{"formula": "tetragonal Pt9TaZn2", "sg": "P4/mmm", "xc": "ML-r²SCAN", "formation energy [eV atom⁻¹]": -0.55}
{"formula": "Al2O3-Y2O3-La2O3 glass (35 mol% Y2O3 and 21 mol% La2O3, balance Al2O3)", "xc": "ML-r²SCAN", "remark": "a learned potential made the glass", "static k value": 15.8}